# Learned estimates of DFT results for known or invented materials

Formula  Symmetry  Case  Method  Remark  Result
Ge (germanium)  Fd-3m  Be_i, at the chemical potential limit most favorable to the defect  ML-r2SCAN with HSE06 band edges  further charges may be stable  midgap formation energy 2.51 eV
ordered Ba0.5Sr0.5LaCeO4  C2  Mg_La, at the chemical potential limit most favorable to the defect  ML-r2SCAN with HSE06 band edges  further charges may be stable  midgap formation energy 0.50 eV
Sc2Ti2O7  C2/m  Nb_Ti  an ML model of the study of a defect (r2SCAN, against HSE06's band edges)  further charges may be stable  E_form (mid-gap Fermi level, growth conditions favoring the defect) -0.39 eV
CuBSe2  P21/c  H_i  an ML model of the study of a defect (r2SCAN, against HSE06's band edges)  further charges may be stable  E_form (mid-gap Fermi level, growth conditions favoring the defect) 0.90 eV
ordered Ge0.5Si0.5S2  I-4  Mn_Ge, at the chemical potential limit most favorable to the defect  ML-r2SCAN with HSE06 band edges  further charges may be stable  midgap formation energy 1.11 eV
ordered Ga0.125Al0.875N  Cm  B_i  an ML model of the study of a defect (r2SCAN, against HSE06's band edges)  further charges may be stable  E_form (mid-gap Fermi level, growth conditions favoring the defect) 5.21 eV
GeS2 (germanium disulfide)  I-42d  N_S, at the chemical potential limit most favorable to the defect  ML-r2SCAN with HSE06 band edges  further charges may be stable  midgap formation energy 2.34 eV
Ca2Hf3S8  Pbam  S_Ca, at the chemical potential limit most favorable to the defect  ML-r2SCAN+rVV10 with HSE06 band edges  further charges may be stable  midgap formation energy 1.36 eV
Nb2O5 (niobium pentoxide)  C2/c  C_i  an ML model of the study of a defect (r2SCAN, against HSE06's band edges, with one trapped carrier's self-interaction removed)  further charges may be stable  E_form (mid-gap Fermi level, growth conditions favoring the defect) -1.40 eV
Gd2W2S9  P-1  W_Gd, at the chemical potential limit most favorable to the defect  ML-r2SCAN with HSE06 band edges  further charges may be stable  midgap formation energy 2.10 eV
Bi2Ge3O9  P63/m  Sr_Bi, at the chemical potential limit most favorable to the defect  ML-r2SCAN with HSE06 band edges  further charges may be stable  midgap formation energy 0.68 eV
CaGa2O4 (calcium gallate)  P63  F_O, at the chemical potential limit most favorable to the defect  ML-r2SCAN with HSE06 band edges  further charges may be stable  midgap formation energy -0.02 eV